Properties predicted by machine learning for materials that may not exist (not first-principles results).

We ran ML-r2SCAN on amorphous Y53Si47 oxynitride with 29% N (remark: a learned potential made the glass) and found that its formation energy per atom is -2.82 eV atom⁻¹.

We ran ML-r2SCAN on the (100) Co$_{9}$GeSi$_{2}$ surface (Pmmn) and found that its specific surface energy is 1.91 J/m².